These calculated values have been blurred a little, so none is exact.

The approximate r²SCAN data give the binding energy between a solute atom and a vacancy (positive if favourable) for migration of the Ru_Ta–Va_Ta pair in bcc Ta (Im-3m) as about 0.3 eV.
Turning to tetragonal WO3(001) grown on tetragonal ZnGeP2(100), the approximate r²SCAN+rVV10 with HSE06 band edges ΔE_c (film relative to the substrate) amounts to -1.60 eV.
Question: For a defect pair of a C-on-O substitution and the H interstitial in HfZrO4 (hafnium zirconium oxide) (Pc, alloy with ordered site occupancy), what is the (+5/+3) level's depth below the conduction band minimum in approximate HSE06? Answer: 3.61 eV.
Approximate HSE06 | a defect pair of a Cl-on-Se substitution and the H interstitial in 2H-WSe2 (P63/mmc) | association energy (neutral pair from neutral constituents, positive if bound) | about 0.90 eV
Result for the Ru (10-15) GB + S interstitial (site #1), approximate LDA (Quantum ESPRESSO, on a learned potential's structure) level, E_seg per defect: about -2.44 eV.
If you need the (+2/+1) level relative to the valence band maximum for As on Si's site next to Sb on Si's site in diamond cubic Si (Fd-3m), approximate r²SCAN gives about 0.8 eV.
If you need the interfacial work of separation for an orthorhombic Pd7Se4(010)/trigonal BaMg2P2(10-11) stack (remark: this method failed a lab check: work of separation), approximate r²SCAN+rVV10 gives about 1.5 J/m2.
Q: What is the approximate r²SCAN+rVV10 with HSE06 band edges ΔE_v (film relative to the substrate) for zircon-type TaBO4(110) grown on cubic GaN(110)? A: about -1.90 eV.
The short answer is that the approximate HSE06 + SOC electron Schottky barrier shift Δφ_Bn for indium incorporated interstitially in an amorphous Mo0.33Si0.67 film contacting Si (site 2 of sample 3, with 1 molybdenum and 7 silicon neighbors) is -0.27 eV.
Density functional theory with approximate HSE06 puts the association energy (neutral pair from neutral constituents, positive if bound) for Fe on Ga's site next to interstitial N in wurtzite GaN (P63mc) at about 0.7 eV.
[approximate r²SCAN] The ΔE_c (GaP relative to Si) for the interface between the GaP film and the Si(001) substrate is 0.38 eV.
Modelling N on O's site next to P on Si's site in alpha-quartz SiO2 (P3221) with approximate HSE06, one finds that the association energy (neutral pair from neutral constituents, positive if bound) is 4.77 eV.
The entry for the Ge/Si0.25Ge0.75(001) heterojunction with Cu incorporated interstitially at the interface (1.59×10¹⁴ atoms/cm²) (remark: another sort of site lies lower; the alloy is an ordered stand-in) records the approximate r²SCAN segregation energy E_seg from the Si0.25Ge0.75 interior as about -0.06 eV.
Approximate HSE06 predicts the association energy (neutral pair from neutral constituents, positive if bound) for a defect pair of a Ge-on-Si substitution and the O interstitial in beta-Si3N4 to be -0.2 eV.
If you need the association energy ((Va_O-Va_O)^{+2} from Va_O^{+1} + Va_O^{+1}, positive if bound) for an oxygen divacancy in cubic Y2O3, approximate PBE0 gives about -0.03 eV.
For Br hopping between interstitial positions in wurtzite ZnO (P63mc, singly positive) (remark: In r2SCAN a form with the displaced host atom further from the guest, or the host further rearranged, lies up to 0.2 eV below the lowest compact form), approximate HSE06 gives the migration energy barrier E_m parallel to the (0 0 1) plane as 0.60 eV.
Estimated E_seg (from bulk Si) for B replacing Ge or Si at the interface between Si0.5Ge0.5 and the Si(001) substrate (1.69×10¹⁴ atoms/cm²) (remark: the alloy is an ordered stand-in) (approximate r²SCAN): about -0.16 eV.
In this work, the Φ_Bp for a cubic ScSb(100) contact to cubic GaAs(110) (remark: this method failed a lab check: a barrier's change between two metals on one substrate) at the approximate r²SCAN+rVV10 with HSE06 band edges level is about 0.60 eV.
